## film of Pnma InSbS3(001) on Pnna GeAsSe(001)
ML-r²SCAN+rVV10 results
remark: this method failed a lab check
work of separation: 0.23 J/m²

## GaTb3Se3S3 [No. 164]
ML-r²SCAN+rVV10 results
shear elastic modulus: 19.2 GPa

## Co2BiYSe5 [No. 11]
ML-r²SCAN+rVV10 results
formation enthalpy: -0.77 eV/atom

## C6H8CoSe4Mo2 [No. 18]
ML-r²SCAN+rVV10 and HSE06 results
static k value: 5.75